Predictions of a model fitted to DFT for real and hypothetical materials:

[ML-HSE06] Ba6Zr2Sc6O19 (space group Ima2): electronic permittivity = 3.99